Machine-learning estimates for real and hypothetical materials (not simulated directly)

Formula; Symmetry; Theory; Remark; Result
Ag3Pt gate on amorphous HfSiO4, with 7 O/nm² at the interface; -; ML-r2SCAN; a learned potential made the glass; W_sep (unrelaxed) 1.90 J/m^2
tetragonal CeTc4P2; #136; ML-r2SCAN+rVV10; -; bulk modulus 225 GPa
crystalline Mo3AlC4 gate on amorphous Al2O3, with 4.5 O/nm² at the interface; -; ML-r2SCAN; a learned potential made the glass; W_sep (unrelaxed) 2.33 J/m^2
a-Ge-Bi-Mg-O (cation ratio Ge:Bi:Mg = 36:32:32); -; ML-r2SCAN+rVV10; a learned potential made the glass; ΔE_f -1.95 eV atom⁻¹